Surrogate-model predictions

1. Pm-3m TbMg(100) on Fm-3m Cu(111): ML-predicted r2SCAN+rVV10 work of separation per unit area 2.73 J/m^2
2. neodymium antimonide (100) (Fm-3m) on tungsten mononitride (10-10) (P-6m2): ML-predicted r2SCAN+rVV10 work of separation per unit area 1.37 J/m^2
3. Cmc21 Sr2Nb2O7(010) on P4mm BaTiO3(210): ML-predicted r2SCAN+rVV10 work of separation per unit area 1.1 J/m^2
4. ytterbium(111) (Fm-3m) on gadolinium niobate (22-1) (C2/c): ML-predicted r2SCAN+rVV10 (remark: this method failed a lab check: work of separation) work of separation per unit area 1.64 J/m^2
5. zirconium nitride (100) (Fm-3m) on calcium sulfide (100) (Fm-3m): ML-predicted r2SCAN+rVV10 (remark: this method failed a lab check: work of separation) work of separation per unit area 0.69 J/m^2
6. Ca4As2O(103) (I4/mmm) on cadmium telluride (110) (F-43m): ML-predicted r2SCAN+rVV10 work of separation per unit area 0.82 J/m^2
7. Fm-3m Pd(100) on P-31m Ta2N(0001): ML-predicted r2SCAN+rVV10 work of separation per unit area 5.98 J/m^2
8. F-43m BeTe(110) on Fd-3m Si(100): ML-predicted r2SCAN+rVV10 work of separation per unit area 1.32 J/m^2